# Properties predicted by machine learning for real and hypothetical materials (not calculations)

[ML-r2SCAN] Ca₃Pt₂Mg in #62, Va_Pt× defect, Pt-rich regime: E_f = 2.19 eV
[ML-r2SCAN] ScTaC in #59: average linear thermal expansion coefficient at 300 K = 5.7 ppm/°C
[ML-r²SCAN+rVV10] Nb₃Se₄(101̄0)/LiGa(110) interface (remark: this method failed a lab check): separation work = 1.16 J/m2
[ML-r2SCAN] Sc₃Ga₂Si₂Au₇ in #71: estimated Eg = 0.00 eV
[ML-r²SCAN+rVV10 with HSE06 band edges] MgCdGe2As4 in I-4, Si on Cd's site, in the growth that favours it most (remark: further charges may be stable): formation energy with the Fermi level at midgap = 1.24 eV
[ML-r2SCAN] Rb3SbO4 in I-42m: electronic dielectric constant = 2.63
[ML-r2SCAN] MgGeWO₆ in #163 (remark: without LO-TO splitting): highest-frequency Γ mode without LO–TO splitting = 819 cm^-1
[ML-HSEsol] Cs₂₀RhAs₃Se₁₆F₈ in #38: estimated Eg = 1.93 eV
[ML-HSE06] Ca2Ni3O8 in C2/m, (110) surface, from the bulk band edges: VBM depth below vacuum = 6.50 eV
[an ML model of the study of a defect (r²SCAN, against HSE06's band edges)] BeSnP₂ in #122, Mn_Sn defect (remark: further charges may be stable): energy of formation of the defect with the Fermi energy at the gap centre, in the growth limit that favours it = 1.11 eV
[ML-r²SCAN+rVV10] amorphous As10S79Te11 (remark: a learned potential made the glass): gravimetric density = 2.79 g/cc
[ML-r2SCAN] Sc₂Ag₉B₃₆N in #8: shear modulus of elasticity = 103 GPa